Surrogate-model predictions

## P4/mmm FeNi(100) on Cc Ga2Se3(010)
surrogate r²SCAN+rVV10 results
remark: this method failed a lab check: work of separation
interfacial work of separation: 1.69 J m⁻²

## TbTe(100) (Fm-3m)/ZrSi2(021) (Cmcm) stack
surrogate r²SCAN+rVV10 results
interfacial work of separation: 1.21 J m⁻²

## P63mc ZnS(10-10) [4H polytype] on I41/amd CaCrO4(100)
surrogate r²SCAN+rVV10 results
interfacial work of separation: 0.57 J m⁻²

## Pnma Ni2Si(001) on Cmcm TlI(010)
surrogate r²SCAN+rVV10 results
remark: this method failed a lab check: work of separation
interfacial work of separation: 0.9 J m⁻²

## CuZn(110) on baddeleyite-structured ZrO2(001)
surrogate r²SCAN+rVV10 results
remark: this method failed a lab check: a work of adhesion's change between two substrates
interfacial work of separation: 0.89 J m⁻²

## Mo5Ge3(101) (I4/mcm)/Pt(111) (Fm-3m) stack
surrogate r²SCAN+rVV10 results
interfacial work of separation: 4.3 J m⁻²

## MnAs(10-10) (P6_3/mmc)/NbRu(101) (P4/mmm) stack
surrogate r²SCAN+rVV10 results
interfacial work of separation: 2.93 J m⁻²

## Nb3Si2(100) (P4/mbm)/CuTe(001) (Pmmn) stack
surrogate r²SCAN+rVV10 results
interfacial work of separation: 1.71 J m⁻²

## PrH2(110) (Fm-3m)/Cs2Se3(010) (Cmc2_1) stack
surrogate r²SCAN+rVV10 results
remark: this method failed a lab check: work of separation
interfacial work of separation: 0.88 J m⁻²

## PdCu3(111) (Pm-3m)/ScAlN2(100) (Pmc2_1) [wurtzite (11-20)] stack
surrogate r²SCAN+rVV10 results
remark: this method failed a lab check: work of separation
interfacial work of separation: 1.95 J m⁻²

## ThGe(100) (Fm-3m)/AuSn(10-10) (P6_3/mmc) stack
surrogate r²SCAN+rVV10 results
interfacial work of separation: 1.57 J m⁻²

## CeO2(111) (Fm-3m)/BeS(111)B (F-43m) stack
surrogate r²SCAN+rVV10 results
interfacial work of separation: 1.29 J m⁻²